Machine-learning estimates, not calculations

Task: estimate the ML-DFT-r2SCAN result for interstitial Sc ($\mathrm{Sc_{i}}$) diffusion in 4H-silicon carbide (1+ charge state).
Answer: migration barrier 2.72 eV

Q: What does estimated DFT-HSE06 give for the complex formed by Y incorporated on the Hf sublattice and Na incorporated on the Hf sublattice in orthorhombic hafnia (Pca2$_{1}$)?
A: The binding energy of the complex ($\mathrm{Na_{Hf}}$ (q = -3) + $\mathrm{Y_{Hf}}$ (q = -1) ⇌ ($\mathrm{Na_{Hf}}$-$\mathrm{Y_{Hf}}$) (q = -4), positive = bound) is -0.42 eV.

Q: What does ML-predicted DFT-HSE06 give for migration of the $\mathrm{Li_{Sc}}$–$\mathrm{V_{Sc}}$ pair in bixbyite scandia (5- charge state)?
A: The migration barrier is 1.92 eV.

Q: What does ML-predicted DFT-r2SCAN give for Bi migration by the interstitial mechanism in BN (F-43m) (zinc-blende, charge +3)?
A: The migration barrier is 3.56 eV.

Q: What does ML-estimated DFT-HSE06 give for interstitial Fe ($\mathrm{Fe_{i}}$) diffusion in θ-aluminum oxide (2+ charge state)?
A: The migration barrier is 0.53 eV.

Q: What does estimated DFT-HSE06 give for the complex formed by a Te vacancy and Ta incorporated on the Zn sublattice in cubic zinc telluride (F$\bar{4}$3m)?
A: The binding energy of the complex (Fermi energy at the valence band edge, positive = bound) is -0.54 eV.

Task: estimate the surrogate DFT-r2SCAN result for migration of the $\mathrm{Sr_{Si}}$–$\mathrm{V_{Si}}$ pair in diamond-cubic silicon (2+ charge state).
Answer: migration barrier 2.38 eV

Q: What does ML-predicted DFT-HSE06 give for Mn migration by the interstitial mechanism in Si3N4 (P63/m) (β-phase, charge +3)?
A: The migration barrier is 0.3 eV.

Q: What does ML-estimated DFT-HSE06 give for interstitial Fe ($\mathrm{Fe_{i}}$) diffusion in rhombohedral lithium tantalate (2+ charge state)?
A: The migration barrier is 1.54 eV.

Task: estimate the ML-DFT-r2SCAN result for Ti migration by the interstitial mechanism in In2O3 (Ia-3) (bixbyite, charge +3).
Answer: migration barrier 1.53 eV

Task: estimate the ML-DFT-HSE06 result for the complex formed by Ti incorporated on the Hf sublattice and Fe incorporated on the Zr sublattice in monoclinic HZO (Pc) (compositionally ordered alloy).
Answer: binding energy of the complex ($\mathrm{Fe_{Zr}}$ (q = +1) + $\mathrm{Ti_{Hf}}$ (q = +2) ⇌ ($\mathrm{Fe_{Zr}}$-$\mathrm{Ti_{Hf}}$) (q = +3), positive = bound) -0.03 eV

Q: What does ML-estimated DFT-HSE06 give for Be on Sn's site next to Ga on Sn's site in rutile SnO2 (P42/mnm) (remark: shallow levels aren't counted)?
A: The acceptor level (0/−1) above E$_{v}$ is 1.13 eV.